A fitted model's guesses.

| formula | symmetry | method | interband ε2 (1.5 eV) |
|---|---|---|---|
| Rh₃Zn₇ | C2/m | ML-r2SCAN meta-GGA | 18.9 |